Output of a DFT surrogate:

Calculations on amorphous Mo23Co6Hf3B68 (at.%) with ML-DFT (r2SCAN) (remark: a learned potential made the glass; the modulus is about 15% above a fully relaxed glass's) yield a Young's modulus (Y) of 269 GPa.

Calculations on the Y0.5Bi0.5ScO3/Ba0.5Pb0.5SnO3 interface grown on KNbO3(001) with an ML model of a dielectric-dependent hybrid+SOC (remark: this method failed a lab check) yield a conduction band offset ΔEc (positive if lower in the first layer) of -1.87 eV.

With ML-DFT (PBEsol), we obtain for the (100) surface plane of ZrAl2Ge (I-4m2) a workfunction of 4.22 eV.

Calculations on H_i in magnesium molybdate (C2/m) with ML-hybrid DFT (HSE06) (remark: further charges may be stable) yield a (+/0) CTL above the VBM of 3.58 eV.

Calculations on NiAgN3F15 (P-1) with ML-DFT (r2SCAN) (remark: without LO-TO splitting) yield a highest phonon wavenumber at q = 0 (without LO–TO splitting) of 1429 cm^-1.

Calculations on NiW on amorphous HfSiO4 with ML-DFT (r2SCAN) (remark: a learned potential made the glass; this method failed a lab check) yield an effective work function of the metal on the dielectric of 4.42 eV.

Calculations on Gd7Sc8OsO16 (R3m) with ML-PBE0 yield a predicted energy gap of 1.02 eV.

Calculations on ErTiP (P4/nmm) with ML-DFT (r2SCAN) yield an electrical resistivity at 300 K of 30.0 μΩ cm.

Calculations on amorphous Ca57Hf32Mo11 oxide with ML-DFT (r2SCAN) (remark: a learned potential made the glass) yield a static dielectric constant of 15.3.

With ML-r²SCAN+rVV10 on a learned potential's paths, we obtain for Sb migration by the vacancy mechanism in AlGa7Sb8 (F-43m) (charge: -3, path: the easiest) an Em of 2.00 eV.

Calculations on neutral V_Te in Cu3ZnTe4 (I-42m) (Te-rich) with ML-DFT (r2SCAN) yield an energy of formation of 1.66 eV.

With ML-r²SCAN+rVV10, we obtain for the marcasite-type nickel diantimonide (010)/tetragonal copper indium sulfide (101) interface (remark: this method failed a lab check) a work of separation W_sep of 0.73 J/m².

With ML-DFT (r2SCAN), we obtain for GaW on an a-ZrO2 substrate (remark: a learned potential made the glass; this method failed a lab check) an effective work function of the metal on the dielectric of 4.02 eV.

With ML-DFT (r2SCAN), we obtain for HfCu2Zn2 (Pmmn) an unscreened plasma frequency of 4.86 eV.

Calculations on a Cu3Au (111)/zirconium monosilicide (210) (FeB structure) stack with ML-r²SCAN+rVV10 (remark: this method failed a lab check) yield a work of separation W_sep of 2.77 J/m².

Calculations on trigonal Mg4Ta2O9 (0001) covered by cubic LaRu2 (111) with ML-r²SCAN+rVV10 with HSE06 band edges (remark: this method failed a lab check) yield an n-type Schottky barrier height of 1.10 eV.

With ML-hybrid DFT (HSE06), we obtain for Mg2CdBr6 (P-31m) a predicted energy gap of 4.55 eV.

Calculations on the Bi4Te3Se3 homobilayer with ML-r²SCAN+rVV10 (remark: this method failed a lab check) yield an ideal work of separation of 0.292 J/m².

With ML-r²SCAN0, we obtain for Rb2O (Fm-3m) a heat of formation of -1.04 eV atom⁻¹.

With ML-DFT (r2SCAN), we obtain for CaY2Te4 (Pnma) a predicted energy gap of 1.12 eV.

With ML-DFT (r2SCAN), we obtain for V3CoCu (P4_1) an unscreened plasma frequency of 2.23 eV.

Calculations on amorphous Ti0.49Si0.48Al0.03O1.7N0.19 with ML-hybrid DFT (HSE06) (remark: a learned potential made the glass) yield a predicted bandgap energy with band tails included of 3.53 eV.

Calculations on Ca vacancy in CaMgAs2O7 (P-1) with ML-hybrid DFT (HSE06) (remark: further charges may be stable) yield a (0/-) CTL above the VBM of 1.23 eV.

With ML-r²SCAN+rVV10, we obtain for the cadmium (0001)/monolayer bismuth telluride junction an unrelaxed work of separation W_sep of 0.47 J/m².